Estimates, from a fitted model

Columns: ML-estimated band gap [eV]; ML-estimated electronic permittivity; ML-estimated Debye θ [K]; ML-estimated formation enthalpy [eV/atom]
Ce2SeO2 is 2.27, 5.0, 313, -3.43
CsEuCl0.75Br2.25 is 2.84, 2.8, 139, -2.35
Ga0.67Al0.33CuTe2 (I-42d, No. 122) is 1.48, 9, 227, -0.39
MgS0.2Se0.8 is 4.43, 5.7, 385, -1.57
Fe0.25B4.75H6C2F2 is 3.80, 2.8, 436, -0.68
Rb2PdBr3F3 is 1.68, 4.0, 154, -1.64
Ca2ZnWO6 is 3.61, 4.3, 436, -2.72
GeZrTe3 is 0.42, 16, 187, -0.68